Estimates from a network trained on simulations for real and hypothetical materials (not calculations):

1. a-Fe-B-Co-Ta (37 at.% B, 13 at.% Co and 8 at.% Ta, balance Fe): ML-r²SCAN (remark: a learned potential made the glass) ρ 8.53 g/cc
2. strontium hafnium zirconium arsenide SrHfZrAs3 (space group P-3m1), (10-10) surface plane: ML-r²SCAN E_surf 0.94 J m⁻²
3. Ge1 Rb1 S1 Se2 Tl1 (space group C2/m): ML-HSE predicted bandgap energy 2.33 eV
4. beryllium sulfide BeS (space group P6_3mc), Li interstitial, growth conditions giving the lowest defect formation energy: ML-r2SCAN with HSE06 band edges (remark: further charges may be stable) energy of defect formation with the Fermi level at the gap centre 1.11 eV
5. Cu4 O12 Po1 Si3 (space group P-42_1m), absolute temperature 300 K: ML-r²SCAN isotope-pure lattice thermal conductivity (LTC) 2.19 W/(m K)
6. gadolinium gold oxide GdAu3O6 (space group P-3m1), (0001) surface plane: ML-r²SCAN E_surf 0.63 J m⁻²
7. Ge/Si1−xGex (x = 0.5) heterojunction, coherently strained to (110)-oriented Si0.625Ge0.375: ML-HSE06 + SOC (remark: this method failed a lab check) barrier height for electrons going from Ge to Si0.5Ge0.5 -0.08 eV
8. amorphous Fe66B26Mo8: ML-r²SCAN (remark: a learned potential made the glass) ρ 7.52 g/cc
9. Ca2N6O4Br2·2H2O (space group P2_1/c): ML-r2SCAN+rVV10 hole effective mass mh* 5.9 m0
10. La1 Na1 O5 Rb1 Ta1 (space group P2_1), (001) surface plane: ML-r²SCAN VBM depth below vacuum 3.86 eV
11. Sr3NiZn3 (space group C2/m), (010) surface: ML-r²SCAN E_surf 0.60 J m⁻²
12. CdVI6 (space group I4/mcm): ML-r2SCAN+U+rVV10 formation energy per atom -0.49 eV atom⁻¹
13. non-crystalline Hf29W7.2O31.9N31.9: ML-r2SCAN with HSE06's shift (remark: a learned potential made the glass; this method failed a lab check) predicted Tauc gap 3.02 eV
14. Al3 B4 Ba1 La1 O16 (space group Cmc2_1): ML-r²SCAN isotropic average of the lattice thermal conductivity tensor at 300 K without isotopic disorder (phonon Boltzmann equation, r2SCAN meta-GGA) 3.6 W/(m K)
15. intermetallic Ni2HfGa (space group Fm-3m), (111) surface plane: ML-r²SCAN work function 4.75 eV
16. non-crystalline Si27.1Al12.2O37N23.7: ML-r²SCAN (remark: a learned potential made the glass) ΔE_form -2.16 eV atom⁻¹